Er3Al5VO13 [P-1]
functional: ML-PBE0
static dielectric constant: 12.1

Fd-3m MgSc2S4(100) on Pnma MoO3(100)
functional: ML-r²SCAN+rVV10 with HSE06 band edges
valence offset (film less substrate): 2.35 eV

Ni6Cr2O9(2-1-12) surface [P-31m]
functional: ML-r²SCAN
ionization energy: 4.53 eV

NaBaAsO4 [Pnma], (110) surface, from the bulk band edges
functional: ML-HSE06
ionization energy: 7.60 eV

LaPb3/diamond(110) Schottky contact
functional: ML-r²SCAN with HSE06 band edges
remark: this method failed a lab check
electron barrier: 4.07 eV

Sr3Zn3B10F24 [I4_1/a]
functional: ML-r²SCAN
mean lattice thermal conductivity with one isotope of each element at 300 K by the Boltzmann equation in r2SCAN: 0.63 W/(m K)

Co3FeO4 [Pm-3m]
functional: ML-r²SCAN+rVV10
bulk modulus: 204 GPa

cadmium diphosphide (CdP2) [Pna2_1], Ge substitutional on P (GeP)
functional: ML-r²SCAN with HSE06 band edges
remark: further charges may be stable
transition level above valence band (+1/0): 0.21 eV